Machine-learning estimates, not calculations

R-3m BaTiF6 (11-20) on Fm-3m SnTe (100) by surrogate r2SCAN+rVV10 -> interface separation energy 0.21 J/m2
Fd-3m ZrMo2 (111) on F-43m SiC (110) by surrogate r2SCAN+rVV10 (remark: this method failed a lab check: work of separation) -> interface separation energy 4.02 J/m2
P6/mmm HfB2(11-20) on I-42d SiO2(110) by surrogate r2SCAN+rVV10 (remark: this method failed a lab check: work of separation) -> interface separation energy 2.51 J/m2
P4/mmm CoPt(101) on I41/amd Sn(100) by surrogate r2SCAN+rVV10 -> interface separation energy 2.58 J/m2
P-6m2 MoP (10-11) on I4/mmm K2UO4 (001) by surrogate r2SCAN+rVV10 (remark: this method failed a lab check: work of separation) -> interface separation energy 0.98 J/m2
Pm-3m ScPd3 (110) on Cmcm Pd3Te2 (010) by surrogate r2SCAN+rVV10 -> interface separation energy 2.76 J/m2
P6422 TaSi2 (0001) on Fm-3m AcH2 (110) by surrogate r2SCAN+rVV10 -> interface separation energy 1.93 J/m2
Fm-3m Au (110) on P63/mmc Zr (10-11) by surrogate r2SCAN+rVV10 -> interface separation energy 4.08 J/m2
R-3c Ti2O3 (01-12) on Fm-3m ZrO2 (110) by surrogate r2SCAN+rVV10 (remark: this method failed a lab check: work of separation) -> interface separation energy 2.23 J/m2
Rh (001)–Mo-terminated cubic perovskite-structured SrMoO3 (001) interface by surrogate r2SCAN+rVV10 (remark: this method has passed no lab check, and failed one on pairs that react) -> work of interfacial separation per unit area 3.01 J/m2
Fd-3m YRh2(100) on P-3m1 SiTe2(01-11) by surrogate r2SCAN+rVV10 -> interface separation energy 2.73 J/m2
Fm-3m LaMg3 (100) on Pm-3n W (100) by surrogate r2SCAN+rVV10 -> interface separation energy 3.57 J/m2
P6/mmm YGa2 (11-20) on I4/mcm Mo5Ge3 (100) by surrogate r2SCAN+rVV10 -> interface separation energy 2.18 J/m2
P63/mmc Mg (0001) on Pna21 CdP2 (100) by surrogate r2SCAN+rVV10 (remark: this method failed a lab check: work of separation) -> interface separation energy 0.9 J/m2
P6/mmm ScB2 (10-11) on Fm-3m Li2O (111) by surrogate r2SCAN+rVV10 (remark: this method failed a lab check: work of separation) -> interface separation energy 0.87 J/m2
C2/c Bi2Se3O10(11-1) on P42/mnm MnO2(100) by surrogate r2SCAN+rVV10 -> interface separation energy 0.76 J/m2